Estimates from a network trained on simulations for materials that may not exist (not simulated directly)

Crystal; Space group; Theory; Result
hexagonal Sr2Ce3AgSb9; P63/mcm, #193; ML-r²SCAN+rVV10; plasma energy ħω_p 3.2 eV
tetragonal TaNb2Ir; P42/mmc, #131; ML-DFT-r2SCAN; plasma energy ħω_p 3.9 eV
hexagonal Zr3Pd12Cu; P-62m, #189; ML-DFT-r2SCAN; plasma energy ħω_p 3.4 eV
monoclinic Ag5GaAl2; C2/c, #15; ML-DFT-r2SCAN; plasma energy ħω_p 6.4 eV
orthorhombic Sc2ZnCu2AsPd; Immm, #71; ML-DFT-r2SCAN; plasma energy ħω_p 3.6 eV
monoclinic MgRh2Zn6; C2/m, #12; ML-DFT-r2SCAN; plasma energy ħω_p 5.3 eV
orthorhombic La3Al2Si3; Cmcm, #63; ML-DFT-r2SCAN; plasma energy ħω_p 2.4 eV
Ti24Al9Co4; Immm; ML-DFT-r2SCAN; plasma energy ħω_p 1.4 eV
Ba3Ga2N2; P21/m; ML-r²SCAN+rVV10; plasma energy ħω_p 2.0 eV
KHf2Zr4As3Te6; Cm; ML-r²SCAN, from the Fermi surface; average plasma frequency 3.0 eV
Ti2InSn; I4/mmm; ML-DFT-r2SCAN; plasma energy ħω_p 3.6 eV
orthorhombic CsIn4Ga3; Cmmm, #65; ML-DFT-r2SCAN; plasma energy ħω_p 4.5 eV
tetragonal SrMgY2; P-4c2, #116; ML-DFT-r2SCAN; plasma energy ħω_p 2.0 eV
orthorhombic Ni3La2Te8; Cmmm, #65; ML-DFT-r2SCAN; plasma energy ħω_p 3.0 eV
orthorhombic Lu3ZnCo2; Cmmm, #65; ML-DFT-r2SCAN; plasma energy ħω_p 3.8 eV
monoclinic Hf12Zr6SiNi2Bi6; Pm, #6; ML-DFT-r2SCAN; plasma energy ħω_p 2.4 eV